Estimates for ideal, clean interfaces

| Crystal | Theory | Interface separation energy [J/m^2] |
|---|---|---|
| LuRh2(111) [Fd-3m]/Pt(111) [Fm-3m] interface | ML-r2SCAN+rVV10 | 4.61 |